Crystal  Space group  System  Method  Remark  Valence band maximum below the vacuum level [eV]
SrHg3O8  C2/m  (001) surface, from the bulk band edges  ML-r²SCAN+U  -  6.06
ordered Cs0.5K0.5CaAs  P4mm  (103) slab, from the bulk band edges  ML-HSE  -  3.19
KPrS2  R-3m  (10-14) slab, from the bulk band edges  ML-r²SCAN+rVV10  4f levels left out  5.12
Ba2CoTaO6  Fm-3m  (111) slab, from the bulk band edges  ML-r²SCAN+U  -  4.70
ordered MgTe0.5Se0.5  P-4m2  (112) slab, from the bulk band edges  ML-r²SCAN  -  6.11
Pb2V2O7  C2/m  (010) slab, from the bulk band edges  ML-r²SCAN+U  -  5.84
SrZn2Co2O5  P3m1  (11-20) slab, from the bulk band edges  ML-HSE  -  5.09
Pr2O2Se  P-3m1  (0001) slab, from the bulk band edges  ML-HSE  4f levels left out  5.04
Sr2NH  R-3m  (0001) surface, from the bulk band edges  ML-HSE  -  4.18
K3Bi  P63/mmc  (0001) slab, from the bulk band edges  ML-HSE  -  2.50
Mg3SnI2Br6  Cm  (010) slab, from the bulk band edges  ML-r²SCAN+rVV10  -  6.15
BaAl2S4  Cccm  (011) slab, from the bulk band edges  ML-r²SCAN  -  6.72
AgGa2SbTe2  I-4m2  (001) slab, from the bulk band edges  ML-r²SCAN+rVV10  -  4.48
BaMgNiF7  P21/c  (12-1) surface, from the bulk band edges  ML-HSE  -  9.69
Ho2ScBi3O9  C2/m  (001) surface, from the bulk band edges  ML-r²SCAN  4f levels left out  4.88
MnFe3In4O12  P63/mmc  (11-20) surface, from the bulk band edges  ML-r²SCAN+U  -  5.34
Ca5Hf2N6  P-1  (100) slab, from the bulk band edges  ML-r²SCAN  -  2.60
SrMoO4  I41/a  (101) slab, from the bulk band edges  ML-HSE  -  6.89
Sr2CrNbO6  P21/c  (10-1) slab, from the bulk band edges  ML-HSE  -  6.31
CaSnAsP  I212121  (001) slab, from the bulk band edges  ML-r²SCAN  -  4.69
Ba4NiO6  R-3c  (10-11) slab, from the bulk band edges  ML-HSE  -  4.43
ZnSiO3  P21/c  (001) surface, from the bulk band edges  ML-r²SCAN  -  7.77
NaVF6  P42/mcm  (102) slab, from the bulk band edges  ML-HSE  -  11.30
BaAl4Ge3F20  P63mc  (10-10) surface, from the bulk band edges  ML-r²SCAN+U  -  8.08